Estimated by a model fitted to DFT

{"formula": "orthorhombic Fe3Al2Si4 (010)/cubic LiAlSi (110)", "xc": "ML-estimated r2SCAN+rVV10", "remark": "this method failed a lab check: work of separation", "work of separation [J/m²]": 2}
{"formula": "P42/mnm TaO2(100) on P-31c Ti6O(0001)", "xc": "ML-estimated r2SCAN+rVV10", "work of separation [J/m²]": 4}
{"formula": "hexagonal PtSb (10-10)/hexagonal AuSn (0001)", "xc": "ML-estimated r2SCAN+rVV10", "work of separation [J/m²]": 1.5}
{"formula": "Ru (0001) coating on MgF2 (100)", "xc": "ML-estimated r2SCAN+rVV10", "remark": "this method failed a lab check: a work of adhesion's change between two substrates", "work of separation [J/m²]": 0.5}
{"formula": "hexagonal Cr2AlC (0001)/trigonal Ti6O (10-10)", "xc": "ML-estimated r2SCAN+rVV10", "work of separation [J/m²]": 4.5}
{"formula": "orthorhombic NiB (111)/orthorhombic Ni2Si (001)", "xc": "ML-estimated r2SCAN+rVV10", "work of separation [J/m²]": 3.5}
{"formula": "W (100) (Im-3m)/cubic BAs (110)", "xc": "ML-estimated r2SCAN+rVV10", "remark": "this method failed a lab check: work of separation", "work of separation [J/m²]": 3.9}
{"formula": "tetragonal CuAl2 (110)/rhombohedral CaGa2As2 (10-14)", "xc": "ML-estimated r2SCAN+rVV10", "remark": "this method failed a lab check: work of separation", "work of separation [J/m²]": 1.4}
{"formula": "orthorhombic NiSi (001)/cubic Ac (100)", "xc": "ML-estimated r2SCAN+rVV10", "work of separation [J/m²]": 2.9}
{"formula": "cubic YNi2 (110)/cubic TaRuSb (110)", "xc": "ML-estimated r2SCAN+rVV10", "remark": "this method failed a lab check: work of separation", "work of separation [J/m²]": 3.5}
{"formula": "Fm-3m Pt(110) on Immm Nb3B4(001)", "xc": "ML-estimated r2SCAN+rVV10", "work of separation [J/m²]": 5.5}
{"formula": "monoclinic HfTe3 (001)/tetragonal Ga2Te5 (121)", "xc": "ML-estimated r2SCAN+rVV10", "remark": "this method failed a lab check: work of separation", "work of separation [J/m²]": 0.3}
{"formula": "Fd-3m LaRu2(100) on P63/mcm Nb5N6(10-10)", "xc": "ML-estimated r2SCAN+rVV10", "work of separation [J/m²]": 4}
{"formula": "Fm-3m ZrC(100) on P213 RuSi(100)", "xc": "ML-estimated r2SCAN+rVV10", "remark": "this method failed a lab check: work of separation", "work of separation [J/m²]": 3.4}
{"formula": "rhombohedral Mo3Te4 (11-20)/hexagonal PtSb (10-10)", "xc": "ML-estimated r2SCAN+rVV10", "work of separation [J/m²]": 0.7}
{"formula": "cubic Cs (110)/rhombohedral InBO3 (10-11)", "xc": "ML-estimated r2SCAN+rVV10", "remark": "this method failed a lab check: work of separation", "work of separation [J/m²]": 1.4}